Estimated by a model fitted to DFT

Compound & Theory & Remark & Ideal work of separation [J/m²] \\
\hline
Fe₃Si(110)/CoO(100) interface & surrogate r2SCAN+rVV10 & this method failed a lab check: work of separation & 1.06 \\